Machine-learning estimates for known or invented materials (not first-principles results)

ML-HSE06 run on Y4GeO8 (space group Pnma), Te incorporated on the Ge sublattice (remark: further charges may be stable) finished: charge-state transition level (0/+1) referenced to the VBM = 2.09 eV
ML-HSE06 run on CdCr2S4 (space group Fd-3m), S on Cd's site (remark: further charges may be stable) finished: charge-state transition level (0/+1) referenced to the VBM = 0.58 eV
ML-r2SCAN with HSE06 band edges run on SnCaF6 (space group P42/mcm), Gd incorporated on the Sn sublattice (remark: further charges may be stable; 4f levels left out) finished: charge-state transition level (0/+1) referenced to the VBM = 1.52 eV
ML-r2SCAN with HSE06 band edges run on YVO4 (space group I41/amd), V on Y's site (remark: further charges may be stable) finished: charge-state transition level (0/+1) referenced to the VBM = 2.18 eV